Rough figures, taken from calculations and perturbed at random

crystal & symmetry & case & method & remark & result \\
\hline
aluminum nitride & - & complex of an O substitutional on N and a Zr substitutional on Al & approximate HSE06 & - & binding energy (positive if they attract) (O_N(-1) + Zr_Al(0) → O_N–Zr_Al(-1)) 1.65 eV \\
rutile stannic oxide & - & complex of a N substitutional on O and a Zn substitutional on Sn & approximate HSE06 & - & binding energy (positive if they attract) (Fermi level at the conduction band's bottom) -0.29 eV \\
4H-silicon carbide & P6_3mc & complex of a Cl substitutional on C and an interstitial N atom & approximate HSE06 & Cl_C–N_i(+2) is lower with its parts further apart; N_i can rearrange into a lower defect & binding energy (positive if they attract) (Cl_C(+2) + N_i(0) → Cl_C–N_i(+2)) 1.52 eV \\
baddeleyite (zirconium dioxide) & - & complex of a F substitutional on O and a Zr monovacancy & approximate HSE06 & F_O–v_Zr can rearrange into a lower defect; v_Zr can rearrange into a lower defect & binding energy (positive if they attract) (Fermi level at the conduction band's bottom) 1.54 eV \\
alpha-quartz silicon dioxide & - & complex of an As substitutional on Si and the O self-interstitial & approximate HSE06 & - & binding energy (positive if they attract) (between neutral defects) 2.34 eV \\
gallium(III) nitride & - & complex of an As substitutional on N and a Li substitutional on Ga & approximate HSE06 & As_N–Li_Ga(+2) can rearrange into a lower defect; As_N–Li_Ga(+2) has rearranged away from the named sites; As_N–Li_Ga can rearrange into a lower defect & binding energy (positive if they attract) (As_N(+1) + Li_Ga(+1) → As_N–Li_Ga(+2)) 3.8 eV \\
monoclinic HfO2 & P21/c & Sn on Hf's site next to Zr on Hf's site & approximate HSE06 & - & binding energy (positive if they attract) (between neutral defects) -0.07 eV \\
HfZrO4 & Pc & Ga on Hf's site next to Mg on Hf's site, an ordered alloy & approximate HSE06 & the host may rearrange around Ga_Hf–Mg_Hf(0); the host may rearrange around Mg_Hf(0) & binding energy (positive if they attract) (between neutral defects) 1.44 eV \\
ZrSiO4 & I41/amd & F on O's site next to N on O's site & approximate HSE06 & - & binding energy (positive if they attract) (F_O(+1) + N_O(-1) → F_O–N_O(0)) 0.35 eV \\
gallium(III) arsenide & - & complex of an As-on-Ga antisite defect and a Cu substitutional on Ga & approximate HSE06 & - & binding energy (positive if they attract) (As_Ga(+2) + Cu_Ga(-1) → As_Ga–Cu_Ga(+1)) 0.52 eV \\
silicon & - & complex of an interstitial H atom and an interstitial H atom & approximate HSE06 & - & binding energy (positive if they attract) (Fermi level at the valence band's top) 1.01 eV \\